Estimated by a model fitted to DFT

Q: What does estimated r²SCAN+rVV10 give for Pb(111)/α-silicon nitride-structured Si3N4(10−10) (remark: this method failed its lab check)?
A: The interfacial cleavage energy is 1.2 J/m2.

Q: What does estimated r²SCAN+rVV10 give for I4/mmm SrO2(001) on Fm-3m CaS(100)?
A: The work of separation (WoS) is 0.4 J/m2.

Q: What does estimated r²SCAN+rVV10 give for TiAl(101) on C-ended Ti3AlC(001) (antiperovskite structure) (remark: this method has passed no lab check, and failed one on pairs that react)?
A: The interfacial cleavage energy is 3.4 J/m2.

Q: What does estimated r²SCAN+rVV10 give for a film of tetragonal Cu2CdGeSe4(001) on tetragonal Si3Ge(110) [diamond structure (100)]?
A: The work of separation (WoS) is 1.6 J/m2.

Q: What does estimated r²SCAN+rVV10 give for a film of fcc Pt(111) on orthorhombic NiGe(011)?
A: The work of separation (WoS) is 3.5 J/m2.

Task: estimate the estimated r²SCAN+rVV10 result for a film of cubic Fe(100) on cubic LaN(100) (remark: this method failed a lab check: work of separation).
Answer: work of separation (WoS) 1.5 J/m2

Task: estimate the estimated r²SCAN+rVV10 result for a film of hexagonal LiPd(10-10) on tetragonal TeO2(100) (remark: this method failed a lab check: work of separation).
Answer: work of separation (WoS) 2 J/m2

Q: What does estimated r²SCAN+rVV10 give for a film of Heusler Co2FeGa(100) on tetragonal GeO2(100) (remark: this method failed a lab check: work of separation)?
A: The work of separation (WoS) is 1.5 J/m2.

Task: estimate the estimated r²SCAN+rVV10 result for a film of tetragonal AgGaS2(110) on orthorhombic Bi2SiO5(110).
Answer: work of separation (WoS) 0.9 J/m2

Q: What does estimated r²SCAN+rVV10 give for a film of hexagonal WN(0001) on orthorhombic BaPd(010)?
A: The work of separation (WoS) is 2.9 J/m2.

Task: estimate the estimated r²SCAN+rVV10 result for a film of hexagonal Hf(10-11) on hexagonal WB2(0001).
Answer: work of separation (WoS) 5.9 J/m2

Task: estimate the estimated r²SCAN+rVV10 result for I-4 ZnGa2Se4(100) on Pna21 CdP2(110).
Answer: work of separation (WoS) 0.3 J/m2

Q: What does estimated r²SCAN+rVV10 give for a film of tetragonal ScPO4(110) on rhombohedral Ga2O3(01-12)?
A: The work of separation (WoS) is 0.8 J/m2.

Task: estimate the estimated r²SCAN+rVV10 result for CuPd(110)/B-ended TaB2(0001) (remark: this method has passed no lab check, and failed one on pairs that react).
Answer: interfacial cleavage energy 3.5 J/m2

Task: estimate the estimated r²SCAN+rVV10 result for a film of orthorhombic LaRh(010) on β-ZrMo2O8(001) (remark: this method failed a lab check: work of separation).
Answer: work of separation (WoS) 1.8 J/m2

Task: estimate the estimated r²SCAN+rVV10 result for Pnma NiSi(001) on P-62m Pd2Ge(10-10).
Answer: work of separation (WoS) 3 J/m2

Task: estimate the estimated r²SCAN+rVV10 result for a film of TaN(11-20) [P-62m] on tetragonal CuAl2(211).
Answer: work of separation (WoS) 2.1 J/m2

Task: estimate the estimated r²SCAN+rVV10 result for a film of tetragonal Rb2CaH4(001) on tetragonal BaTiO3(100).
Answer: work of separation (WoS) 0.7 J/m2

Q: What does estimated r²SCAN+rVV10 give for a film of cubic KMgF3(100) on orthorhombic SrZrO3(001)?
A: The work of separation (WoS) is 1.2 J/m2.

Task: estimate the estimated r²SCAN+rVV10 result for a film of α-Ti2Se(010) on CsCl-type TmTl(110).
Answer: work of separation (WoS) 2.3 J/m2

Task: estimate the estimated r²SCAN+rVV10 result for P-6m2 LiPd(10-11) on Pm-3m RuAl(111).
Answer: work of separation (WoS) 3.1 J/m2

Task: estimate the estimated r²SCAN+rVV10 result for Pm-3n Nb3Sn(110) on P63/mmc MoTe2(0001) (remark: this method failed a lab check: work of separation).
Answer: work of separation (WoS) 1.4 J/m2

Task: estimate the estimated r²SCAN+rVV10 result for a film of hexagonal SrPd5(10-10) on cubic TiW(111) [bcc (111)].
Answer: work of separation (WoS) 5.4 J/m2

Task: estimate the estimated r²SCAN+rVV10 result for a film of monoclinic BiVO4(010) on tetragonal HfO2(100).
Answer: work of separation (WoS) 1.3 J/m2